Surrogate-model predictions

Formula  Space group  Case  Functional  Result
ZB GaAs  -  silicon-iron pair (Si_As–Fe_i)  ML-HSE  E_bind (neutral pair from neutral constituents, energy cost of separating the pair) 1.29 eV
HfO2  Pca21  As on Hf's site next to Y on Hf's site  estimated HSE  E_bind (As_Hf^• + Y_Hf^× ⇌ (As_Hf-Y_Hf)^•, energy cost of separating the pair) 0.41 eV
4H-SiC  -  nitrogen-zinc pair (N_C–Zn_C)  estimated HSE  E_bind (N_C^• + Zn_C′′ ⇌ (N_C-Zn_C)′, energy cost of separating the pair) 1.21 eV
2H-AlN  -  calcium-nickel pair (Ca_Al–Ni_i)  estimated HSE  E_bind (E_F at the VBM, energy cost of separating the pair) 0.31 eV
2H-WSe2  -  hafnium-molybdenum pair (Hf_W–Mo_W)  surrogate HSE  E_bind (Hf_W^× + Mo_W^× ⇌ (Hf_W-Mo_W)^×, energy cost of separating the pair) -0.05 eV
corundum (Al2O3)  -  beryllium-germanium pair (Be_Al–Ge_Al)  ML-estimated HSE  E_bind (Be_Al^× + Ge_Al^• ⇌ (Be_Al-Ge_Al)^•, energy cost of separating the pair) 0.24 eV
α-quartz SiO2  P3221, trigonal  fluorine-iron pair (F_O–Fe_Si)  ML-HSE  E_bind (neutral pair from neutral constituents, energy cost of separating the pair) 5.48 eV
Si-I  -  rhenium-oxygen pair (Re_Si–O_i)  ML-estimated HSE  E_bind (Re_Si^× + O_i^× ⇌ (Re_Si-O_i)^×, energy cost of separating the pair) 0.37 eV